Values estimated by a neural network for possibly hypothetical materials (not calculations)

When orthorhombic SSc2Se2 (Immm) is calculated with ML-r2SCAN+rVV10 shifted to the HSE06 gap, the index of refraction n for 589 nm light is 3.27.